# Values estimated by a neural network (not simulated directly)

When orthorhombic NaSr3Sm3Si6O20 in Ama2, no. 40 is calculated with ML-r2SCAN shifted to the HSE06 gap, the optical absorption edge at 1 μm⁻¹ (direct transitions only) is 6.92 eV. When rhombohedral LaBiO3 in R3c, no. 161 is calculated with ML-r2SCAN shifted to the HSE06 gap, the optical absorption edge at 1 μm⁻¹ (direct transitions only) is 4.46 eV. When monoclinic C8H14N4O4S2Cu in C2/c, no. 15 is calculated with ML-r2SCAN+rVV10 shifted to the HSE06 gap, the optical absorption edge at 1 μm⁻¹ (direct transitions only) is 3.49 eV. We ran ML-r2SCAN shifted to the HSE06 gap on monoclinic Al2Ag4Bi2SeS7 in Pm, no. 6 and found that its optical absorption edge at 1 μm⁻¹ (direct transitions only) is 2.19 eV. When tetragonal LaCeMo2O8 in I-4, no. 82 is calculated with ML-r2SCAN+U shifted to the HSE06 gap, the optical absorption edge at 1 μm⁻¹ (direct transitions only) is 2.12 eV. We ran ML-r2SCAN+rVV10 shifted to the HSE06 gap on monoclinic C7H6INO in P21/c, no. 14 and found that its optical absorption edge at 1 μm⁻¹ (direct transitions only) is 3.96 eV. We ran ML-r2SCAN+rVV10 shifted to the HSE06 gap on monoclinic H2SO4 in P21/c, no. 14 and found that its optical absorption edge at 1 μm⁻¹ (direct transitions only) is 9.39 eV. We ran ML-r2SCAN shifted to the HSE06 gap+SOC on rhombohedral YScO3 in R3c, no. 161 and found that its optical absorption edge at 1 μm⁻¹ (direct transitions only) is 6.05 eV. We ran ML-r2SCAN shifted to the HSE06 gap+SOC on monoclinic PaAlSeO6 in C2/c, no. 15 and found that its optical absorption edge at 1 μm⁻¹ (direct transitions only) is 3.92 eV. When orthorhombic H6C8IBr in Pca21, no. 29 is calculated with ML-r2SCAN+rVV10 shifted to the HSE06 gap, the optical absorption edge at 1 μm⁻¹ (direct transitions only) is 3.75 eV. We ran ML-r2SCAN+rVV10 shifted to the HSE06 gap on C18H17BrO2P in P-1 and found that its optical absorption edge at 1 μm⁻¹ (direct transitions only) is 4.24 eV. When monoclinic Cs4AuBr2Cl in P2/m, no. 10 is calculated with ML-r2SCAN+rVV10 shifted to the HSE06 gap, the optical absorption edge at 1 μm⁻¹ (direct transitions only) is 4.14 eV. When monoclinic C8H7FO2 in P21, no. 4 is calculated with ML-r2SCAN+rVV10 shifted to the HSE06 gap, the optical absorption edge at 1 μm⁻¹ (direct transitions only) is 4.51 eV. We ran ML-r2SCAN+U+rVV10 shifted to the HSE06 gap on tetragonal V3SI3Br4 in P-4m2, no. 115 and found that its optical absorption edge at 1 μm⁻¹ (direct transitions only) is 1.72 eV. When hexagonal La3NiGaS7 in P63, no. 173 is calculated with ML-r2SCAN shifted to the HSE06 gap, the optical absorption edge at 1 μm⁻¹ (direct transitions only) is 3.11 eV. We ran ML-r2SCAN+rVV10 shifted to the HSE06 gap on tetragonal BeHgCd2Se4 in I-42m, no. 121 and found that its optical absorption edge at 1 μm⁻¹ (direct transitions only) is 1.65 eV. When triclinic Li8V2O9 in P-1, no. 2 is calculated with ML-r2SCAN shifted to the HSE06 gap, the optical absorption edge at 1 μm⁻¹ (direct transitions only) is 4.70 eV. When tetragonal Cs2VI2Cl4 in I4/mmm, no. 139 is calculated with ML-r2SCAN+U+rVV10 shifted to the HSE06 gap, the optical absorption edge at 1 μm⁻¹ (direct transitions only) is 1.64 eV. We ran ML-r2SCAN+rVV10 shifted to the HSE06 gap on monoclinic C8H14N4O4S2Ba in C2/c, no. 15 and found that its optical absorption edge at 1 μm⁻¹ (direct transitions only) is 4.81 eV. We ran ML-r2SCAN shifted to the HSE06 gap on triclinic P2WO7 in P-1, no. 2 and found that its optical absorption edge at 1 μm⁻¹ (direct transitions only) is 2.13 eV. We ran ML-r2SCAN shifted to the HSE06 gap on tetragonal KLiZnTe2 in I-4m2, no. 119 and found that its optical absorption edge at 1 μm⁻¹ (direct transitions only) is 2.50 eV. When KSr2Br5 in Immm is calculated with ML-r2SCAN+rVV10 shifted to the HSE06 gap, the optical absorption edge at 1 μm⁻¹ (direct transitions only) is 5.46 eV. When triclinic Ba2AlTiSi2O9F in P-1, no. 2 is calculated with ML-r2SCAN shifted to the HSE06 gap, the optical absorption edge at 1 μm⁻¹ (direct transitions only) is 4.98 eV. When monoclinic KZr(CO3)(PO4) in P21, no. 4 is calculated with ML-r2SCAN shifted to the HSE06 gap, the optical absorption edge at 1 μm⁻¹ (direct transitions only) is 6.38 eV.